Surrogate-model predictions

diamond cubic Si in Fd-3m, Ag on Si's site next to interstitial C by ML-HSE06 (remark: shallow levels aren't counted) => trap depth E_c − E_t (0/-) 0.51 eV
zinc blende GaP in F-43m, gold hopping between interstitial positions, charge state -1 by ML-r²SCAN => migration barrier 0.7 eV
hexagonal GaN, pair made of a substitutional indium impurity at the gallium site and a nitrogen-site vacancy by ML-HSE06 => complex binding energy for In_{Ga}^0 + V_{N}^- -> (In_{Ga}-V_{N})^- (positive = bound) 0.75 eV
4H-SiC in P63mc, pair made of a substitutional titanium impurity at the silicon site and a substitutional titanium impurity at the silicon site by ML-predicted HSE06 => complex binding energy for Fermi level at the conduction band minimum (positive = bound) 0.15 eV
wurtzite AlN in P63mc, B on Al's site next to Ba on Al's site by ML-estimated HSE06 => complex binding energy for B_{Al}^0 + Ba_{Al}^- -> (B_{Al}-Ba_{Al})^- (positive = bound) 0.81 eV
quartz (SiO2) in P3221, pair made of a substitutional gallium impurity at the oxygen site and sodium at an interstitial site by ML-estimated HSE06 (remark: shallow levels aren't counted) => trap level E_t − E_v (3+/2+) 1.37 eV
beta-Ga2O3 in C2/m, Ge on Ga's site next to I on O's site by ML-predicted HSE06 => complex binding energy for Ge_{Ga}^+ + I_{O}^3+ -> (Ge_{Ga}-I_{O})^4+ (positive = bound) -1.36 eV
monoclinic HfO2 in P21/c, sulfur hopping between interstitial positions, charge state 0 by surrogate r²SCAN => migration barrier 1.7 eV
rutile GeO2 in P42/mnm, pair made of a substitutional phosphorus impurity at the germanium site and chromium at an interstitial site by ML-estimated HSE06 => complex binding energy for P_{Ge}^+ + Cr_{i}^0 + e⁻ -> (P_{Ge}-Cr_{i})^0 (positive = bound) 1.44 eV
monoclinic ZrO2, pair made of a substitutional magnesium impurity at the zirconium site and a substitutional niobium impurity at the zirconium site by ML-estimated HSE06 => complex binding energy for Mg_{Zr}^2- + Nb_{Zr}^0 -> (Mg_{Zr}-Nb_{Zr})^2- (positive = bound) 0.11 eV
fluorite-type CaF2 in Fm-3m, molybdenum hopping between interstitial positions, charge state +2 by surrogate r²SCAN => migration barrier 1.78 eV
HfZrO4 in Pc, Be on Hf's site next to Mg on Hf's site, an ordered alloy by surrogate HSE06 => complex binding energy for Be_{Hf}^2- + Mg_{Hf}^2- -> (Be_{Hf}-Mg_{Hf})^4- (positive = bound) -0.34 eV
Al2O3 in C2/m, Re migration by the interstitial mechanism, θ-phase, charge +2 by ML-r²SCAN => migration barrier 1.21 eV
zinc blende InP, pair made of potassium at an interstitial site and potassium at an interstitial site by estimated HSE06 => complex binding energy for K_{i}^+ + K_{i}^+ -> (K_{i}-K_{i})^2+ (positive = bound) -0.28 eV
bixbyite Y2O3, pair made of a substitutional silver impurity at the yttrium site and nitrogen at an interstitial site by ML-HSE06 (remark: shallow levels aren't counted) => trap level E_t − E_v (+/0) 1.66 eV
HfSiO4 in I41/amd, Au migration by the interstitial mechanism, zircon-type, charge 0 by ML-estimated r²SCAN => migration barrier 0.3 eV